Predictions of a model fitted to DFT for known or invented materials

Compound & Symmetry & Method & r²SCAN orientation-averaged coefficient of linear thermal expansion at 300 K [ppm/K] \\
\hline
NaHgGeAs2 & I4/mmm & ML-r2SCAN, quasi-harmonic to first order & 22.6 \\
La$_{2}$GaTe & Cmcm & ML-r2SCAN+rVV10, quasi-harmonic to first order & 11.3 \\